{"formula": "LaAsTe(100) (Pnma)/PbF₂(111) (Fm3̄m)", "xc": "ML-r2SCAN+rVV10 with HSE06 band edges", "ΔEv (film relative to the substrate) [eV]": 4.5}
{"formula": "ThOSe(001) (P4/nmm)/BeSe(100) (F4̄3m), coincidence cell 2", "xc": "ML-r2SCAN+rVV10 with HSE06 band edges", "ΔEv (film relative to the substrate) [eV]": -0.7}
{"formula": "I-42d CaGeN2(001) on P43212 ZnP2(001)", "xc": "ML-r2SCAN+rVV10 with HSE06 band edges", "ΔEv (film relative to the substrate) [eV]": -0.6}
{"formula": "PbClF(001) (P4/nmm)/HfO₂(110) (Fm3̄m), coincidence cell 2", "xc": "ML-r2SCAN+rVV10 with HSE06 band edges", "ΔEv (film relative to the substrate) [eV]": -1.3}
{"formula": "KI(100) (Fm3̄m)/YSF(0001) (P6₃/mmc)", "xc": "ML-r2SCAN+rVV10 with HSE06 band edges", "ΔEv (film relative to the substrate) [eV]": 0.4}
{"formula": "GdTaO₄(001) (P2/c)/CaO₂H₂(0001) (P3̄m1)", "xc": "ML-r2SCAN+rVV10 with HSE06 band edges", "remark": "4f levels left out", "ΔEv (film relative to the substrate) [eV]": -0.6}
{"formula": "MgGeAs₂(110) (I4̄2d)/BaPdS₂(110) (Cmcm)", "xc": "ML-r2SCAN+rVV10 with HSE06 band edges", "ΔEv (film relative to the substrate) [eV]": 0.5}
{"formula": "Cs₂O(101̄4) (R3̄m)/Li₂O(111) (Fm3̄m)", "xc": "ML-r2SCAN+rVV10 with HSE06 band edges", "ΔEv (film relative to the substrate) [eV]": 1.2}
{"formula": "GdScO₃(110) (Pnma)/BN(110) (F4̄3m)", "xc": "ML-r2SCAN+rVV10 with HSE06 band edges", "remark": "4f levels left out", "ΔEv (film relative to the substrate) [eV]": -1.2}
{"formula": "SrTiO₃(100) (Pm3̄m)/GeO₂(100) (P4₂/mnm), coincidence cell 2", "xc": "ML-r2SCAN+rVV10 with HSE06 band edges", "ΔEv (film relative to the substrate) [eV]": 1.1}
{"formula": "CuBr(110) (F4̄3m)/Ag₂ZnSiO₄(010) (Pc)", "xc": "ML-r2SCAN+rVV10 with HSE06 band edges", "ΔEv (film relative to the substrate) [eV]": 1.1}
{"formula": "I-4 BAsO4(100) on Pm-3m BaSnO3(100), fit 3", "xc": "ML-r2SCAN+rVV10 with HSE06 band edges", "ΔEv (film relative to the substrate) [eV]": -4.1}